According to ML-r2SCAN, Pd<sub>2</sub>AgAu<sub>5</sub> (space group Pbam) has an Im ε<sub>inter</sub> at ħω = 5 eV of 4.89. At the ML-r2SCAN+rVV10 level, the cubic TiN (100)/fcc Cu (111) interface, coincidence cell 2 shows a contact potential V<sub>c</sub> of -2.11 eV. According to ML-r2SCAN, Au<sub>6</sub>AgIn<sub>2</sub> (space group P422) has a reflectivity for light of wavelength 633 nm of 79.3 %. According to ML-r2SCAN+U, CdSr<sub>3</sub>Co<sub>4</sub>O<sub>12</sub> (space group P1) has a modulus of elasticity of 117 GPa. According to ML-r2SCAN, Mg<sub>3</sub>GaN<sub>3</sub> (space group Cmcm) has an average phonon frequency of 372 cm⁻¹. At the ML-HSE06 level, Ba5Sb4 (space group Cmce) shows a predicted band gap including spin-orbit coupling of 0.66 eV. At the ML-r2SCAN level, La<sub>2</sub>Pd<sub>7</sub>Al<sub>12</sub> (space group P-6) shows an elastic modulus c<sub>12</sub> of 89 GPa. At the ML-r2SCAN level, Hf<sub>4</sub>NbC<sub>4</sub>N (space group C2/m) shows an Im ε<sub>inter</sub> at ħω = 3 eV of 9.1. At the ML-r2SCAN level, Y<sub>4</sub>CuZn<sub>5</sub> (space group P4/mmm) shows a maximum plasma frequency of 4.16 eV. At the ML-r2SCAN level, TaVNi<sub>6</sub> (space group Pmm2) shows a lowest principal unscreened plasma frequency of 2.42 eV. At the ML-r2SCAN level, Mo<sub>4</sub>GePtC<sub>2</sub> (space group P-6m2) shows a lowest plasmon energy ħω_pl of 21.0 eV. According to ML-r2SCAN+U and HSE06, Rb<sub>2</sub>Tl<sub>6</sub>FeCo<sub>3</sub>F<sub>16</sub> (space group Pma2) has a strongest infrared line wavenumber of 280 cm⁻¹.